{"compound": "Ga8Ti2O15", "space_group": "C2/c", "method": "ML-r²SCAN", "cohesive energy (E_coh) [eV atom⁻¹]": 5.33}
{"compound": "CdMg6Ga4", "space_group": "No. 63", "method": "ML-r2SCAN+rVV10", "cohesive energy (E_coh) [eV atom⁻¹]": 2.25}
{"compound": "Ti4Al4Co6IrRh", "space_group": "No. 164", "method": "ML-r²SCAN", "cohesive energy (E_coh) [eV atom⁻¹]": 5.30}
{"compound": "Zn2Pd6AgB", "space_group": "No. 166", "method": "ML-r²SCAN", "cohesive energy (E_coh) [eV atom⁻¹]": 3.97}
{"compound": "Si5N4", "space_group": "R3m", "method": "ML-r2SCAN+rVV10", "cohesive energy (E_coh) [eV atom⁻¹]": 5.73}
{"compound": "ScPdAl5", "space_group": "P4/mmm", "method": "ML-r²SCAN", "cohesive energy (E_coh) [eV atom⁻¹]": 4.29}
{"compound": "MgScGaIrO6", "space_group": "No. 156", "method": "ML-r²SCAN", "cohesive energy (E_coh) [eV atom⁻¹]": 5.57}
{"compound": "Ba2CaAl4Ga3Ag10", "space_group": "No. 36", "method": "ML-r²SCAN", "cohesive energy (E_coh) [eV atom⁻¹]": 3.10}